Task: estimate the ML-r2SCAN meta-GGA result for Al5As3O3 (#25) (300 K).
Answer: lattice thermal diffusivity 7.6 mm²/s

Q: What does ML-r2SCAN+U give for TlCuNiF6 (#163)?
A: The electron effective mass in the ab plane is 13.1 mₑ.

Q: What does ML-r2SCAN meta-GGA give for holmium oxyfluoride (#166)?
A: The polaron binding energy E_pol (electron) is 310 meV.

Q: What does ML-r2SCAN meta-GGA give for HfTiNiIr (#216)?
A: The predicted band gap with SOC is 0.00 eV.